* SnCa2S3 in Immm, at 300 K: ML-r2SCAN+rVV10 c-axis lattice thermal conductivity 2.6 W m⁻¹ K⁻¹
* Ca2CrAsO6 in I4/mmm, at 300 K: ML-r2SCAN+U c-axis lattice thermal conductivity 6 W m⁻¹ K⁻¹
* YGa3O6 in C2/m, at 300 K: ML-r²SCAN c-axis lattice thermal conductivity 8 W m⁻¹ K⁻¹
* BaLaAgO3 in Pnma, at 300 K: ML-r²SCAN c-axis lattice thermal conductivity 1.6 W m⁻¹ K⁻¹
* La2Ti2SiO9 in C2/m, at 300 K: ML-r²SCAN c-axis lattice thermal conductivity 2.5 W m⁻¹ K⁻¹
* dithallium trisulfide (Tl2S3) in Cmc21, at 300 K: ML-r2SCAN+rVV10 c-axis lattice thermal conductivity 0.5 W m⁻¹ K⁻¹
* LiBiPd2O4 in P4/nmm, at 300 K: ML-r²SCAN c-axis lattice thermal conductivity 9 W m⁻¹ K⁻¹
* dizinc titanate (Zn2TiO4) in Cmmm, at 300 K: ML-r²SCAN c-axis lattice thermal conductivity 6 W m⁻¹ K⁻¹
* BaCaMg5Be5Sb8 in P21/c, at 300 K: ML-r2SCAN+rVV10 c-axis lattice thermal conductivity 1.6 W m⁻¹ K⁻¹
* Cs2BeSiS4 in I-4, at 300 K: ML-r²SCAN c-axis lattice thermal conductivity 1.5 W m⁻¹ K⁻¹
* BaCa2V2O8 in I41/acd, at 300 K: ML-r²SCAN c-axis lattice thermal conductivity 1.9 W m⁻¹ K⁻¹
* Sr3Al4CdSiN8 in P21, at 300 K: ML-r²SCAN c-axis lattice thermal conductivity 7 W m⁻¹ K⁻¹
* Y12BiRhO24 in Cm, at 300 K: ML-r²SCAN c-axis lattice thermal conductivity 4 W m⁻¹ K⁻¹
* RbCuMoS3 in P-1, at 300 K: ML-r²SCAN c-axis lattice thermal conductivity 1.9 W m⁻¹ K⁻¹
* Mg2PdO4 in P21, at 300 K: ML-r²SCAN c-axis lattice thermal conductivity 21 W m⁻¹ K⁻¹
* Fe6(BO3)5F3 in P63/m, at 300 K: ML-r²SCAN c-axis lattice thermal conductivity 7 W m⁻¹ K⁻¹
* dinickel diphosphate (Ni2P2O7) in P21/c, at 300 K: ML-r2SCAN+U c-axis lattice thermal conductivity 4 W m⁻¹ K⁻¹
* PdSrF6 in P-1, at 300 K: ML-r2SCAN+rVV10 c-axis lattice thermal conductivity 1.5 W m⁻¹ K⁻¹
* BaZnRhF7 in P2/c, at 300 K: ML-r2SCAN+U c-axis lattice thermal conductivity 1.5 W m⁻¹ K⁻¹
* Ni2PtO4 in P4122, at 300 K: ML-r²SCAN c-axis lattice thermal conductivity 29 W m⁻¹ K⁻¹
* Cd2AlPaO6 in P21/c, at 300 K: ML-r²SCAN c-axis lattice thermal conductivity 3.1 W m⁻¹ K⁻¹
* dipotassium tetrachloroplatinate (K2PtCl4) in P4/mmm, at 300 K: ML-r2SCAN+rVV10 c-axis lattice thermal conductivity 0.9 W m⁻¹ K⁻¹
* Ca4CdTe5 in R-3m, at 300 K: ML-r2SCAN+rVV10 c-axis lattice thermal conductivity 1.8 W m⁻¹ K⁻¹
* Cs2Rb3Ac2Er3Cd5Te15 in Cmcm, at 300 K: ML-r2SCAN+rVV10 c-axis lattice thermal conductivity 0.5 W m⁻¹ K⁻¹